A fitted model's guesses:

CoLa4Ru (C2/c) was studied in ML-r2SCAN meta-GGA, where its predicted band gap equals 0.00 eV. Within ML-r2SCAN meta-GGA, Pd6Sn2Th (Fm-3m) is found to have a predicted band gap of 0.00 eV. FeZrF7 (P42/n) was studied in ML-r2SCAN+U, where its predicted band gap equals 3.93 eV. Ba2GaZn5 (Cmcm) was studied in ML-r2SCAN meta-GGA, where its predicted band gap equals 0.00 eV. AcAsS (P4mm) was studied in ML-DFT (PBEsol), where its predicted band gap equals 0.00 eV. Within ML-r2SCAN meta-GGA, Co16La2Zr (R3m) is found to have a predicted band gap of 0.00 eV. Within ML-r2SCAN+U, KO11RbTi5 (Cc) is found to have a predicted band gap of 3.39 eV. Within ML-r2SCAN meta-GGA, LaY3H8I4O8 (P21/m) is found to have a predicted band gap of 3.49 eV. BCa3GeN3O (P63/mmc) was studied in ML-r2SCAN meta-GGA, where its predicted band gap equals 1.85 eV. AgCu3Te11Y5 (I-4m2) was studied in ML-r2SCAN meta-GGA, where its predicted band gap equals 0.00 eV. Within ML-r2SCAN+D4, Li2Te (Fm-3m) is found to have a predicted band gap of 3.03 eV. Ho2OsRh (P4/mmm) was studied in ML-r2SCAN meta-GGA (remark: 4f levels left out), where its predicted band gap equals 0.00 eV.